Machine-learning estimates, not calculations

Within ML-r2SCAN+rVV10, a V3B4(112)/Ti3SiC2(0001) junction is found to have a work of separation of 5.1 J/m².
I4/mmm MoSi2(001) on P42/mnm MgTa2O6(100) was studied in ML-r2SCAN+rVV10 (remark: this method failed a lab check: work of separation), where its work of separation equals 1.4 J/m².
an IrSi(010)/CoSi(110) junction was studied in ML-r2SCAN+rVV10, where its work of separation equals 3.2 J/m².
a Cd2GeAs4(001)/CaO(100) junction was studied in ML-r2SCAN+rVV10, where its work of separation equals 0.4 J/m².
Within ML-r2SCAN+rVV10, a V3B4(001)/Cu15Si4(100) junction is found to have a work of separation of 4 J/m².
Within ML-r2SCAN+rVV10, P63/mmc Ti2AlN(0001) on Cmcm SnSe(111) (remark: this method failed a lab check: work of separation) is found to have a work of separation of 3.4 J/m².
a CoAl(100)/SrPd2(100) junction was studied in ML-r2SCAN+rVV10, where its work of separation equals 3.6 J/m².
Within ML-r2SCAN+rVV10, a CuAu(001)/HoS(100) junction is found to have a work of separation of 2.1 J/m².